Estimates, from a fitted model

Columns: ML-estimated formation enthalpy [eV per atom]; ML-estimated coefficient of thermal conductivity [W/mK]; ML-estimated shear modulus [GPa]; ML-estimated atomic volume [Å³/atom]
Ru2Cu3, 0.13 33.5 74 12.64
YAu3, -0.66 37.2 31.6 19.31
Pr2K5Mn2F15, -3.47 1.47 25.3 16.19
TeMoN4, 0.28 7.1 23.9 15.86
O6ScTi2 (space group C2/m), -3.43 4.72 77 11.62
Na2YbO3, -2.59 4.00 42.7 13.03
Rb2PbS3 (space group Cmc2_1), -0.89 0.82 8.1 32.4
Sr2Mg13P10, -0.97 5.1 41.9 21.6